At the ML-r2SCAN meta-GGA level, ordered BaZr₀.₇₅Ti₀.₂₅O₃ (Amm2) shows an electron effective mass m* of 1.02 m0.